# Properties predicted by machine learning for possibly hypothetical materials (not first-principles results)

We ran ML-r2SCAN+rVV10 on bilayer YCl3 (remark: this method failed a lab check) and found that its ideal work of separation is 0.149 J m-2.

When a stack of two PbO monolayers is calculated with ML-r2SCAN+rVV10 (remark: this method failed a lab check), the ideal work of separation is 0.352 J m-2.

When a stack of two CuInP2Se6 monolayers is calculated with ML-r2SCAN+rVV10 (remark: this method failed a lab check), the ideal work of separation is 0.277 J m-2.

We ran ML-r2SCAN+rVV10 on a stack of two PtI4 monolayers (remark: this method failed a lab check) and found that its ideal work of separation is 0.267 J m-2.

When a stack of two PbIr2Te2S2 monolayers is calculated with ML-r2SCAN+rVV10 (remark: this method failed a lab check), the ideal work of separation is 0.497 J m-2.

We ran ML-r2SCAN+rVV10 on bilayer ZrTe2 in the 1T′ phase (remark: this method failed a lab check) and found that its ideal work of separation is 0.323 J m-2.

When bilayer Si3As2Se6 is calculated with ML-r2SCAN+rVV10 (remark: this method failed a lab check), the ideal work of separation is 0.278 J m-2.

We ran ML-r2SCAN+rVV10 on a stack of two Al2S3 monolayers (remark: this method failed a lab check) and found that its ideal work of separation is 0.322 J m-2.

We ran ML-r2SCAN+rVV10 on bilayer SnBi2Te4 (remark: this method failed a lab check) and found that its ideal work of separation is 0.310 J m-2.

When a stack of two PdSeS monolayers is calculated with ML-r2SCAN+rVV10 (remark: this method failed a lab check), the ideal work of separation is 0.413 J m-2.

When a stack of two CoCl2 monolayers is calculated with ML-r2SCAN+rVV10 (remark: this method failed a lab check), the ideal work of separation is 0.207 J m-2.

When bilayer Ta2NiSe6 is calculated with ML-r2SCAN+rVV10 (remark: this method failed a lab check), the ideal work of separation is 0.336 J m-2.